Estimates for ideal, clean interfaces

Formula, Functional, Remark, Result
Ti (0001)/Co-terminated FeSi-structured CoSi (111) stack, ML-estimated r2SCAN+rVV10, "this method has passed no lab check, and failed one on pairs that react", reversible work per unit area to separate the interface into two free surfaces 4.57 J m-2
monoclinic HfS3 (001) grown on cubic BeTe (110), ML-estimated r2SCAN+rVV10, -, work per unit area to separate the interface into two free surfaces 0.21 J m-2
tetragonal KAgO (101) grown on cubic BaF2 (110), ML-estimated r2SCAN+rVV10, -, work per unit area to separate the interface into two free surfaces 0.51 J m-2
rhombohedral CuFeO2 (01-12) grown on cubic BaZrO3 (100), ML-estimated r2SCAN+rVV10, -, work per unit area to separate the interface into two free surfaces 1.57 J m-2
orthorhombic Cu3Sn (100) grown on cubic ZrRu (110), ML-estimated r2SCAN+rVV10, -, work per unit area to separate the interface into two free surfaces 3.25 J m-2
I4/mcm CuAl2(211) on P63/mmc Cd(10-11), ML-estimated r2SCAN+rVV10, -, work per unit area to separate the interface into two free surfaces 1.7 J m-2
hexagonal Tc (10-11) grown on monoclinic HgCdO2 (11-1), ML-estimated r2SCAN+rVV10, this method failed a lab check: work of separation, work per unit area to separate the interface into two free surfaces 2.88 J m-2
tetragonal BaNb7O9 (001) grown on cubic ZrO2 (111), ML-estimated r2SCAN+rVV10, this method failed a lab check: work of separation, work per unit area to separate the interface into two free surfaces 1.49 J m-2
P63/mmc La(0001) on P21/c Pt5Se4(001), ML-estimated r2SCAN+rVV10, -, work per unit area to separate the interface into two free surfaces 2.74 J m-2
hexagonal Ta2GaC (0001) grown on cubic CoAl (111), ML-estimated r2SCAN+rVV10, -, work per unit area to separate the interface into two free surfaces 5.31 J m-2
Fd-3m MgRh2O4(110) on P42/mnm GeO2(100), ML-estimated r2SCAN+rVV10, -, work per unit area to separate the interface into two free surfaces 1.47 J m-2
cubic NbIr3 (110) grown on tetragonal VNi3 (101), ML-estimated r2SCAN+rVV10, -, work per unit area to separate the interface into two free surfaces 6.47 J m-2
P63/mmc ZrNi3(10-10) on Fm-3m ThN(100), ML-estimated r2SCAN+rVV10, -, work per unit area to separate the interface into two free surfaces 2.98 J m-2
orthorhombic Ag3AsS4 (010) grown on cubic SnTe (111), ML-estimated r2SCAN+rVV10, -, work per unit area to separate the interface into two free surfaces 0.36 J m-2
Au (001)/MoSi-terminated A15-structured Mo3Si (001) stack, ML-estimated r2SCAN+rVV10, "this method has passed no lab check, and failed one on pairs that react", reversible work per unit area to separate the interface into two free surfaces 2.93 J m-2
cubic SmRh (111) grown on tetragonal VNi3 (101), ML-estimated r2SCAN+rVV10, -, work per unit area to separate the interface into two free surfaces 4.1 J m-2
Pm-3m TbMg(110) on Fm-3m Cu(111), ML-estimated r2SCAN+rVV10, -, work per unit area to separate the interface into two free surfaces 2.73 J m-2
cubic YPt3 (111) grown on hexagonal Pt2B (10-10), ML-estimated r2SCAN+rVV10, -, work per unit area to separate the interface into two free surfaces 3.67 J m-2
Fd-3m ZrMo2(111) on Pa-3 PdSb2(111), ML-estimated r2SCAN+rVV10, -, work per unit area to separate the interface into two free surfaces 4.17 J m-2
hexagonal Tl (10-10) grown on hexagonal Ti3Se4 (11-20), ML-estimated r2SCAN+rVV10, -, work per unit area to separate the interface into two free surfaces 0.44 J m-2
trigonal Te (10-10) grown on trigonal MgBe2N2 (10-11), ML-estimated r2SCAN+rVV10, -, work per unit area to separate the interface into two free surfaces 0.41 J m-2
orthorhombic Ta5B6 (010) grown on monoclinic Ni5Ge3 (100), ML-estimated r2SCAN+rVV10, -, work per unit area to separate the interface into two free surfaces 5.36 J m-2
tetragonal Pa (110) grown on tetragonal CuInS2 (101), ML-estimated r2SCAN+rVV10, this method failed a lab check: work of separation, work per unit area to separate the interface into two free surfaces 2.79 J m-2
hexagonal Hf (10-10) grown on trigonal Ta2N (10-10), ML-estimated r2SCAN+rVV10, -, work per unit area to separate the interface into two free surfaces 4.26 J m-2